Machine-learning estimates for possibly hypothetical materials:

crystal, space group, method, r2SCAN E_g w/ SOC [eV]
SnNaS2Cl, #11, ML-r2SCAN with spin–orbit coupling, 1.88